ML estimates for known or invented materials.

ML-r2SCAN+rVV10 gives Re (0001) bonded to BaO-ended BaZrO₃ (001) (remark: this method failed a lab check) a work of separation of 0.86 J/m².
ML-r2SCAN with HSE06 band edges gives a Ni_Zn center in CdZn₄Se₅ (space group No. 119) (remark: further charges may be stable) a transition level above valence band (+1/0) of 0.19 eV.
ML-r2SCAN+rVV10 gives a-TiO₂-Ta₂O₅-Al₂O₃ (molar ratio 66.7:17.3:16) (remark: a learned potential made the glass) a Young's modulus of 116 GPa.
ML-r2SCAN predicts that LiLaNb8Zn5Ga5 (space group P4/m) has a shear modulus of 53 GPa.
ML-r2SCAN+rVV10 gives C₇H₁₂INO (space group No. 2) a bulk modulus of 10.9 GPa.
ML-r2SCAN+U gives Cr2Sn2Te4MoO15 (space group P1) a shear modulus of 28.5 GPa.
ML-r2SCAN predicts that Ta₂Ni/O-terminated diamond (110) has an interface energy of -2.84 J/m².
ML-r2SCAN predicts that Mg₈BeN₆ (space group No. 63) has an electronic permittivity by r2SCAN of 4.94.
ML-HSE06 gives the (010) surface plane of KFe₂S₃ (space group No. 63) (from the bulk band edges) an ionization energy of 5.57 eV.
ML-r2SCAN+rVV10 predicts that Cs₂S₃ (010) on top of AgI (110) (remark: this method failed a lab check) has a work of separation of 0.39 J/m².
ML-r2SCAN+rVV10 predicts that Fm-3m Pt(110) on R-3c LaAlO3(0001) (remark: this method failed a lab check) has a work of separation of 1.49 J/m².
ML-r2SCAN gives the BaLa/ZrO₂ interface (remark: a learned potential made the glass; this method failed a lab check) an effective work function of 3.55 eV.
ML-r2SCAN+rVV10 with HSE06 band edges predicts that Co (0001) bonded to MgWO₄ (010) has an electron barrier of 0.75 eV.
ML-r2SCAN+rVV10 gives CuZn (110) bonded to graphite-structured C (0001) (remark: this method failed a lab check) a work of separation of 0.38 J/m².
ML-r2SCAN gives WLa (space group No. 129) a bulk modulus of 55 GPa.
ML-r2SCAN predicts that amorphous Zr86Fe14 oxynitride with 49% N (remark: a learned potential made the glass) has a static dielectric constant of 28.3.
ML-HSE06 gives a W_Bi center in Ca₂BiVO₆ (space group No. 36) (remark: further charges may be stable) a transition level above valence band (+1/0) of 2.99 eV.
an ML model of a dielectric-dependent hybrid + SOC gives the Sr₀.₅Pb₀.₅Hf₀.₇₅Sn₀.₂₅O₃/SrHfO₃ heterojunction (substrate: BaHf₀.₂₅Ti₀.₇₅O₃(001)) (remark: this method failed a lab check) a hole barrier from the first layer into the second of 1.14 eV.
ML-r2SCAN gives a neutral V_Mn center in Mn₁₃Si₃ (space group No. 221) (Mn-rich chemical potentials) a defect formation energy of 0.73 eV.
ML-r2SCAN gives Ca₆La₂Sc₃Ge₁₀Ir₁₄ (space group No. 166) a bulk modulus of 132 GPa.
ML-r2SCAN+rVV10 predicts that amorphous Ti73Fe27 oxide (remark: a learned potential made the glass) has a Young's modulus of 117 GPa.
ML-r2SCAN predicts that ScB₂/O-terminated diamond (110) has an interface energy of -3.72 J/m².
ML-r2SCAN+rVV10 gives CsLaNpReCl₁₀ (space group No. 4) a mean electron mass of 25.2 m_e.
ML-G0W0 with spin-orbit coupling gives C10H10F2S2 (space group P-1) a predicted band gap of 5.27 eV.